Properties predicted by machine learning for known or invented materials:

When monoclinic Ag15Zn4Al3Sr (C2/m) is calculated with ML-r²SCAN, the absorptive part ε2 of the interband dielectric function averaged from 800 to 2500 nm is 54.

When cubic CuRh6La2 (Fm-3m) is calculated with ML-r²SCAN, the Young's modulus of elasticity is 123 GPa.

When rhombohedral Al2Mg3S6 (R3) is calculated with ML-r²SCAN, the maximum thickness-mode electromechanical coupling coefficient k_t² is 2.0 %.

We ran ML-r2SCAN+rVV10 with HSE06 band edges on a Zn vacancy in rhombohedral ZnCdCa3As2S2 (R3m) (in the growth that favours it most) (remark: further charges may be stable) and found that its charge-state -1 formation energy (EF at the VB maximum) is 1.7 eV.

We ran ML-r²SCAN on rhombohedral Nb4Ba5ZnO15 (R-3m) and found that its C33 is 268 GPa.

When tetragonal NiGe35Si4 (I-4) is calculated with ML-r²SCAN, the absolute spin polarisation at the Fermi level is 5 %.

When cubic TbKSiS4 (Ia-3) is calculated with ML-r2SCAN+rVV10 and r2SCAN, the electron polaron coupling constant α is 3.1.

When Ca4Mn3O3(BO3)3(CO3) (P63) is calculated with ML-r2SCAN+U and HSE06, the maximum longitudinal piezoelectric voltage coefficient g33* is 14 mV m/N.

When monoclinic PaCsNaBr6 (C2) is calculated with ML-r2SCAN+rVV10 shifted to the HSE06 gap, the static index of refraction (electronic only) is 1.7.

When tetragonal ordered Hf0.5Ti0.5O2 (I41md) is calculated with ML-r²SCAN, the F_vib including zero-point energy at 50 K is 67 meV/atom.

When a (0 2 1)-oriented surface of orthorhombic ZrAl2O5 (Pbam) (from the bulk band edges) is calculated with ML-HSE06, the conduction band minimum below the vacuum level is 2.6 eV.

When orthorhombic Cu2Pd5Si (Pbam) is calculated with ML-r²SCAN, the reflectance at 650 nm is 64 %.